Estimated by a model fitted to DFT

3C-SiC (space group F-43m), Cu on C's site next to interstitial N / ML-HSE06 (remark: shallow levels aren't counted) / location of ε(+2/+1) above the valence band edge: 0.23 eV
β-Si3N4, Hf_Si-V_Si complex / ML-estimated HSE06 / neutral complex dissociation energy: 1.34 eV
zinc-blende ZnSe (space group F-43m), Be on Zn's site next to Sn on Zn's site / ML-estimated HSE06 / binding energy with pair and constituents neutral: 0.25 eV
alpha-BeO, P substitutional on O paired with vanadium in an interstitial position / estimated DFT-HSE06 / binding energy of the complex for P_O^1- + vanadium_i^0 -> (P_O-vanadium_i)^1- (energy cost of separating the pair): 1.22 eV
zinc-blende GaAs (space group F-43m), Sr on Ga's site next to a vacancy of As / surrogate HSE06 / charge-conserving binding energy for Sr_Ga(-1) + v_As(+1) → Sr_Ga–v_As(0): 1.53 eV
diamond cubic Si, cadmium on the silicon site next to interstitial nitrogen / ML-predicted HSE06 (remark: shallow levels aren't counted) / ε(+1/0) referenced to the valence band edge: 0.33 eV
cubic diamond (C), nearest-neighbour configuration of N occupying one C site and substitutional O on the C site / ML-predicted HSE06 / complex binding energy for total charge +1: 2.51 eV
theta-Al2O3, Mo-on-Al substitution paired with a single Zn atom replacing Al at nearest-neighbour distance / surrogate HSE06 / binding energy, neutral complex from neutral partners: 3.39 eV